Estimates for ideal, clean interfaces

| crystal | method | remark | ideal work of separation [J/m²] |
|---|---|---|---|
| rhombohedral PdCoO2(01-12) deposited on fcc Pt(100) | surrogate r2SCAN+rVV10 | - | 2.46 |
| hexagonal YGa2(11-20) deposited on WC-type MoP(10-11) | surrogate r2SCAN+rVV10 | - | 2.98 |
| hexagonal VP(10-10) deposited on trigonal CaMg2Sb2(10-11) | surrogate r2SCAN+rVV10 | this method failed a lab check: work of separation | 0.72 |
| antiperovskite K3AuO(100) deposited on tetragonal WO3(001) | surrogate r2SCAN+rVV10 | - | 0.66 |
| Heusler Co2FeGa(111) deposited on cubic CdF2(111) | surrogate r2SCAN+rVV10 | this method failed a lab check: work of separation | 1.41 |
| P63/mmc Hf2S(0001) on R-3m Bi2Te3(0001) | surrogate r2SCAN+rVV10 | this method failed a lab check: work of separation | 1.85 |
| CuZn(110)/Al2O3(100) (β-gallia type) | surrogate r2SCAN+rVV10 | this method failed a lab check: a work of adhesion's change between two substrates | 0.48 |
| trigonal Ta2C(01-11) deposited on tetragonal Mo3B2(100) | surrogate r2SCAN+rVV10 | - | 4.38 |
| α2-Ti3Al(0001) deposited on orthorhombic Cu3Sn(100) | surrogate r2SCAN+rVV10 | - | 3.55 |
| CsCl-type TbZn(110) deposited on cubic CoO(100) | surrogate r2SCAN+rVV10 | this method failed a lab check: work of separation | 1.91 |
| cubic Ge(100) deposited on monoclinic Gd3BiO3(20-1) | surrogate r2SCAN+rVV10 | - | 1.99 |
| cubic ScAl3(100) deposited on rhombohedral CuAlO2(01-12) | surrogate r2SCAN+rVV10 | this method failed a lab check: work of separation | 1.66 |